Estimates from a network trained on simulations for possibly hypothetical materials.

We ran ML-HSE06 on rhombohedral ordered Cs₀.₅Rb₀.₅PbCl₃ (space group #146) and found that its estimated band gap is 3.5 eV.
When amorphous Si57Mg43 oxynitride with 30% N is calculated with ML-r2SCAN with HSE06's shift (remark: a learned potential made the glass; this method failed a lab check), the estimated band gap energy by the Tauc method is 5.2 eV.
We ran ML-r2SCAN+rVV10 on Ba4Ra2Ge3Te12 (space group P-4) and found that its bulk elastic modulus is 28 GPa.
We ran ML-r2SCAN+U on the (101̄) face of monoclinic BiMnO₃ (space group #11) (from the bulk band edges) and found that its ionisation energy is 4.8 eV.
When HfZn12 (space group I4/mmm) is calculated with ML-r²SCAN, the heat of formation is -0.1 eV atom⁻¹.
When Hg0.625Cd0.375S/In0.125Al0.875As0.4375Sb0.5625 on GaAs(001) is calculated with ML-HSE06+SOC (remark: this method failed a lab check), the VBM of Hg₀.₆₂₅Cd₀.₃₇₅S relative to In₀.₁₂₅Al₀.₈₇₅As₀.₄₃₇₅Sb₀.₅₆₂₅ is -1.1 eV.
When Ba₂In₂O₅(100) on CaO(100), lattice match 2 is calculated with ML-r2SCAN+rVV10 with HSE06 band edges, the VBM of Ba₂In₂O₅ relative to CaO is 1.6 eV.
When the point defect Zn_Na in monoclinic NaZnInSe₃ (space group #8) is calculated with ML-HSE06 (remark: further charges may be stable), the trap level E_t − E_v (1+/0) is 1.8 eV.
When the point defect Cr_Mg in monoclinic CaLaMgSbO₆ (space group #7) is calculated with ML-r2SCAN with HSE06 band edges (remark: further charges may be stable), the trap level E_t − E_v (1+/0) is 3.9 eV.
We ran ML-r2SCAN+rVV10 on monoclinic CsNbCl₆ (space group #15) and found that its effective mass of electrons is 5 m₀.
We ran ML-r2SCAN+rVV10 on Pt₂Te₃(0001) on a Ga₃PO₇(112̄0) substrate (remark: this method failed a lab check) and found that its interfacial work of separation is 0.7 J/m2.
When O14H8N4S2 (space group P21/c) is calculated with ML-HSE06, the estimated band gap is 4.9 eV.